About these data: all values are estimated by a machine-learned model of the named method and are neither calculated nor measured. Some random noise has been added.

For one Mg atom in place of a host Si atom at the interface of amorphous Sc$_{0.9}$Hf$_{0.1}$O$_{1.55}$ on Si(001) (remark: an idealized interface; a learned potential made the glass), the best-site segregation energy expected from ML-predicted r²SCAN is -2.02 eV.
In ML-predicted r²SCAN, the segregation energy (energy change on moving the dopant from inside the semiconductor to its most stable interface site) associated with an interface between Tl (hcp) and SiGe(001) containing a single Zr interstitial (remark: an idealized interface) is about -1.93 eV.
For the 1NN complex of P on the S sublattice with F on the S sublattice in WS$_2$ monolayer, the binding energy (separated minus paired, all defects neutral) expected from ML-predicted HSE06 is 1.9 eV.
The table lists the ML-predicted HSE06 binding energy E_b (isolated defects minus complex) for neutral pair from neutral constituents for interstitial Ag next to interstitial C in diamond cubic Si (Fd-3m) as 1.08 eV.
For the pairing energy (positive means attraction) for neutral pair from neutral constituents for a complex of a C substitutional on O and a Sb substitutional on La in hexagonal lanthanum(III) oxide, the ML-predicted HSE06 value is 3.9 eV.
Turning to interstitial Zr in the interfacial region of In (body-centred tetragonal)/Si(110) (remark: an idealized interface), the ML-predicted r²SCAN segregation energy (negative when the best interface site is more stable than a site inside the semiconductor) amounts to about -2.2 eV.
We report the ML-predicted r²SCAN bulk-to-interface transfer energy (dopant energy at the best interface site minus that in the semiconductor) for B at an interstitial site at an interface site in the amorphous HfTiO$_4$/Si(001) stack (remark: an idealized interface; a learned potential made the glass) as -1.7 eV.
For interstitial O next to interstitial S in diamond-cubic Ge (Fd-3m), the association energy (energy cost of separating the pair) for neutral pair from neutral constituents expected from ML-predicted HSE06 is 0.62 eV.
Q: What is the ML-predicted HSE06 E_bind for neutral pair from neutral constituents (energy cost of separating the pair) for interstitial nitrogen paired with hydrogen incorporated on the sulfur sublattice in tungstenite (S2W) (#194)? A: 3.5 eV.
Within the ML-predicted HSE06 approximation, the binding energy (> 0 is attractive) for neutral pair from neutral constituents for a defect pair of Cu in an interstitial position and Mo in an interstitial position (Cu$_\text{i}$–Mo$_\text{i}$) in hafnon (hafnium silicate) takes the value 0.32 eV.
At the ML-predicted HSE06 level, the interstitial-to-cluster binding energy for interstitial Sc bound to the vacancy-centred Be4V cluster in diamond cubic Si (Fd-3m) (remark: all defects neutral) is about 2.8 eV.
ML-predicted r²SCAN puts the bulk-to-interface transfer energy (dopant energy at the best interface site minus that in the semiconductor) for one In atom in place of a host Si atom in the interfacial region of MoN/Si(001) (remark: an idealized interface) at -1.3 eV.
